Machine-learning estimates, not calculations

| Formula | Symmetry | Case | Functional | Result |
|---|---|---|---|---|
| wurtzite AlN | No. 186 | Fe on the Al site neighboring Ti on the Al site | ML-estimated hybrid DFT (HSE06) | binding energy (positive if they attract) (Fe_Al(-1) + Ti_Al(-1) → Fe_Al–Ti_Al(-2)) -0.17 eV |
| 4H-SiC | - | O on the C site neighboring a Cu interstitial defect | ML-predicted hybrid DFT (HSE06) | binding energy (positive if they attract) (between neutral defects) 1.71 eV |